These calculated values have been blurred a little, so none is exact.

Using approximate hybrid DFT (HSE06), we find that the E_CBM - E(-/0) for Pt on Si's site next to Sn on Si's site in diamond cubic Si (Fd-3m) is 0.34 eV.
The E_CBM - E(+/3+) that approximate hybrid DFT (HSE06) assigns to In incorporated on the Zn sublattice paired with a missing Se atom (In_Zn–v_Se) in ZnSe is about 1.79 eV.
Checked the approximate hybrid DFT (HSE06) E_CBM - E(0/+) for C incorporated on the Ga sublattice paired with Si incorporated on the Ga sublattice (C_Ga–Si_Ga) in GaN (remark: at or just beyond a band edge in HSE06) and got 0.2 eV.
Approximate hybrid DFT (HSE06) E_CBM - E(4-/3-) for Ti on Hf's site next to interstitial N in monoclinic HfO2 (P21/c) (remark: Ti_Hf–N_i(-3) can rearrange into a lower defect; a lower state of Ti_Hf–N_i(-4) may be missing; Ti_Hf–N_i can rearrange into a lower defect): 1.0 eV.
